Calculated results with some random noise added

formula & symmetry & case & method & remark & result \\
\hline
β-Si₃N₄ & - & nearest-neighbor V_{Si}–O_{N} pair & approximate HSE06 & the host may rearrange around O_N–v_Si(+1); O_N–v_Si can rearrange into a lower defect; v_Si can rearrange into a lower defect & binding energy E_b ((O_{N}-V_{Si})• from O_{N}• + V_{Si}×, > 0 is attractive) 1.36 eV \\
diamond cubic Si & - & nearest-neighbor Fᵢ–Zn_{Si} pair & approximate HSE06 & - & binding energy E_b (neutral defects, > 0 is attractive) 2.29 eV \\
monoclinic Ga₂O₃ & - & nearest-neighbor Liᵢ–In_{Ga} pair & approximate HSE06 & - & binding energy E_b (neutral defects, > 0 is attractive) -0.14 eV \\
4H-SiC & - & nearest-neighbor Ti_{Si}–Mg_{Si} pair & approximate HSE06 & - & binding energy E_b (p-type limit, E_F = E_v, > 0 is attractive) -0.48 eV \\
c-In₂O₃ & - & nearest-neighbor Mo_{In}–Mg_{In} pair & approximate HSE06 & - & binding energy E_b ((Mg_{In}-Mo_{In})• from Mg_{In}′ + Mo_{In}••, > 0 is attractive) 1.04 eV \\
α-quartz SiO₂ & No. 154 & nearest-neighbor Zr_{Si}–Mg_{Si} pair & approximate HSE06 & - & binding energy E_b (n-type limit, E_F = E_c, > 0 is attractive) -0.35 eV \\
rutile GeO₂ & No. 136 & nearest-neighbor V_{O}–F_{O} pair & approximate HSE06 & - & binding energy E_b ((F_{O}-V_{O})••• from F_{O}• + V_{O}••, > 0 is attractive) -0.36 eV \\
HfZrO₄ & No. 7 & nearest-neighbor Al_{Hf}–Al_{Hf} pair, chemically ordered alloy & approximate HSE06 & - & binding energy E_b ((Al_{Hf}-Al_{Hf})′′ from Al_{Hf}′ + Al_{Hf}′, > 0 is attractive) 0.09 eV \\
zinc-blende InP & F-43m & O on P's site next to O on P's site & approximate HSE06 & - & binding energy E_b (p-type limit, E_F = E_v, > 0 is attractive) -0.17 eV \\
B1 MgO & - & nearest-neighbor Ti_{Mg}–Sc_{Mg} pair & approximate HSE06 & - & binding energy E_b ((Sc_{Mg}-Ti_{Mg})• from Sc_{Mg}• + Ti_{Mg}×, > 0 is attractive) 0.17 eV \\
cubic BAs & No. 216 & nearest-neighbor Hᵢ–Hᵢ pair & approximate HSE06 & - & binding energy E_b (neutral defects, > 0 is attractive) 2.03 eV \\
sapphire (Al₂O₃) & - & nearest-neighbor Ge_{Al}–F_{O} pair & approximate HSE06 & - & binding energy E_b (p-type limit, E_F = E_v, > 0 is attractive) -0.8 eV \\
wurtzite GaN & P63mc & vacancy of Ga next to interstitial F & approximate HSE06 & v_Ga–F_i can rearrange into a lower defect; F_i can rearrange into a lower defect & binding energy E_b ((V_{Ga}-Fᵢ)′ from V_{Ga}× + Fᵢ′, > 0 is attractive) 1.78 eV \\
baddeleyite-type HfO₂ & - & nearest-neighbor Y_{Hf}–W_{Hf} pair & approximate HSE06 & - & binding energy E_b ((W_{Hf}-Y_{Hf})′ from W_{Hf}× + Y_{Hf}′, > 0 is attractive) 0.46 eV \\
diamond (C) & - & nearest-neighbor N_{C}–Al_{C} pair & approximate HSE06 & - & binding energy E_b (neutral defects, > 0 is attractive) 5.8 eV \\
zinc-blende GaAs & - & nearest-neighbor Si_{Ga}–Si_{Ga} pair & approximate HSE06 & - & binding energy E_b (neutral defects, > 0 is attractive) -0.36 eV \\
h-BN & No. 194 & nearest-neighbor Be_{B}–Al_{B} pair & approximate HSE06 & - & binding energy E_b ((Al_{B}-Be_{B})′ from Al_{B}× + Be_{B}′, > 0 is attractive) 0.29 eV \\
hexagonal La₂O₃ & - & nearest-neighbor Si_{La}–Ge_{La} pair & approximate HSE06 & - & binding energy E_b ((Ge_{La}-Si_{La})•• from Ge_{La}• + Si_{La}•, > 0 is attractive) -0.39 eV \\
diamond-cubic Ge & No. 227 & nearest-neighbor Sb_{Ge}–P_{Ge} pair & approximate HSE06 & - & binding energy E_b (p-type limit, E_F = E_v, > 0 is attractive) -0.72 eV \\
ceria (CeO2) & Fm-3m & Sc on Ce's site next to a vacancy of O & approximate HSE06 & a lower state of Sc_Ce–v_O(0) may be missing; a lower state of v_O(0) may be missing & binding energy E_b (Fermi level at the host's own trapped electron's level, > 0 is attractive) 0.9 eV \\
cubic Sc₂O₃ & No. 206 & nearest-neighbor Zr_{Sc}–Si_{Sc} pair & approximate HSE06 & - & binding energy E_b ((Si_{Sc}-Zr_{Sc})′′ from Si_{Sc}′ + Zr_{Sc}′, > 0 is attractive) 0.47 eV \\
zinc-blende CdTe & No. 216 & nearest-neighbor In_{Cd}–Cl_{Te} pair & approximate HSE06 & - & binding energy E_b (neutral defects, > 0 is attractive) 0.79 eV \\
zincite (ZnO) & - & nearest-neighbor Si_{Zn}–Cu_{Zn} pair & approximate HSE06 & - & binding energy E_b (n-type limit, E_F = E_c, > 0 is attractive) 0.84 eV \\